Machine-learning estimates for possibly hypothetical materials (not calculations):

According to ML-HSE06 with spin–orbit coupling, the junction between In<sub>0.0625</sub>Al<sub>0.625</sub>Ga<sub>0.3125</sub>N and GaN, pseudomorphic on AlN(10−10) has a predicted bandgap of In<sub>0.0625</sub>Al<sub>0.625</sub>Ga<sub>0.3125</sub>N of 4.29 eV. According to ML-r2SCAN+rVV10 and r2SCAN, BaY<sub>2</sub>CdBi<sub>2</sub>O<sub>8</sub> (C2/m, #12) has a frequency of the strongest IR mode of 305 cm⁻¹.